Estimated by a model fitted to DFT

{"formula": "cubic KHgF3(110) with a β-Ba2TiO4(001) overlayer", "xc": "ML-r2SCAN+rVV10", "work of separation [J/m²]": 0.8}
{"formula": "fcc Pb(111) with a B2 TiRe(100) overlayer", "xc": "ML-r2SCAN+rVV10", "work of separation [J/m²]": 2.8}
{"formula": "P63/mmc Pt2B(0001) on P42/nmc HfO2(001)", "xc": "ML-r2SCAN+rVV10", "remark": "this method failed a lab check: work of separation", "work of separation [J/m²]": 1.4}
{"formula": "cubic CsF(100) with a tetragonal CaO2(001) overlayer", "xc": "ML-r2SCAN+rVV10", "work of separation [J/m²]": 0.4}
{"formula": "fluorite-type PtIn2(111) with an orthorhombic YGe3(010) overlayer", "xc": "ML-r2SCAN+rVV10", "work of separation [J/m²]": 2.1}
{"formula": "L10 MnPt(101) with a hexagonal Ho(0001) overlayer", "xc": "ML-r2SCAN+rVV10", "work of separation [J/m²]": 3.4}
{"formula": "hexagonal NiSb(0001) with an AlB2-type YbSi2(11-21) overlayer", "xc": "ML-r2SCAN+rVV10", "work of separation [J/m²]": 3.1}
{"formula": "sillenite Bi12SiO20(110) with a rhombohedral MgTiO3(10-14) overlayer", "xc": "ML-r2SCAN+rVV10", "work of separation [J/m²]": 1}
{"formula": "Mo(110) on C(111) (diamond structure)", "xc": "ML-r2SCAN+rVV10", "remark": "this method failed its lab check", "work of separation [J/m²]": 3}
{"formula": "ferroelectric orthorhombic HfO2(110) with a hexagonal Pt2B(0001) overlayer", "xc": "ML-r2SCAN+rVV10", "remark": "this method failed a lab check: work of separation", "work of separation [J/m²]": 1.6}
{"formula": "tetragonal W5Si3(101) with a hexagonal Re(10-11) overlayer", "xc": "ML-r2SCAN+rVV10", "work of separation [J/m²]": 5}
{"formula": "tetragonal Zr2Si(211) with a tetragonal MnAl(001) overlayer", "xc": "ML-r2SCAN+rVV10", "work of separation [J/m²]": 3.6}
{"formula": "monoclinic InTaO4(110) with a monoclinic ScNbO4(110) overlayer", "xc": "ML-r2SCAN+rVV10", "work of separation [J/m²]": 2.9}
{"formula": "tetragonal CuAl2(101) with a bcc Li(100) overlayer", "xc": "ML-r2SCAN+rVV10", "work of separation [J/m²]": 1.8}
{"formula": "cubic SiC2N4(100) with a fcc Ag(100) overlayer", "xc": "ML-r2SCAN+rVV10", "remark": "this method failed a lab check: work of separation", "work of separation [J/m²]": 0.8}
{"formula": "cubic Li2Te(111) with a cubic SrHg(110) overlayer", "xc": "ML-r2SCAN+rVV10", "remark": "this method failed a lab check: work of separation", "work of separation [J/m²]": 0.6}
{"formula": "Ni(111)/LaPO4(001)", "xc": "ML-r2SCAN+rVV10", "remark": "this method failed a lab check: a work of adhesion's change between two substrates", "work of separation [J/m²]": 0.9}
{"formula": "perovskite CaSnO3(001) with a fcc Ag(110) overlayer", "xc": "ML-r2SCAN+rVV10", "remark": "this method failed a lab check: work of separation", "work of separation [J/m²]": 1.1}
{"formula": "Pnnm PtGe2(110) on P4/mmm CuAu(001)", "xc": "ML-r2SCAN+rVV10", "work of separation [J/m²]": 2.8}
{"formula": "TiAl(101)/Li2CO3(001)", "xc": "ML-r2SCAN+rVV10", "remark": "this method failed a lab check: a work of adhesion's change between two substrates", "work of separation [J/m²]": 0.7}
{"formula": "cubic KZnF3(110) with an orthorhombic ScGe2(021) overlayer", "xc": "ML-r2SCAN+rVV10", "remark": "this method failed a lab check: work of separation", "work of separation [J/m²]": 1.1}
{"formula": "tetragonal CaMoO4(112) with a hexagonal Tc(0001) overlayer", "xc": "ML-r2SCAN+rVV10", "remark": "this method failed a lab check: work of separation", "work of separation [J/m²]": 1.3}
{"formula": "scheelite CaWO4(001) with an orthorhombic Ru5Si3(010) overlayer", "xc": "ML-r2SCAN+rVV10", "remark": "this method failed a lab check: work of separation", "work of separation [J/m²]": 1}
{"formula": "orthorhombic BaI2(001) with a tetragonal MnO2(101) overlayer", "xc": "ML-r2SCAN+rVV10", "work of separation [J/m²]": 0.6}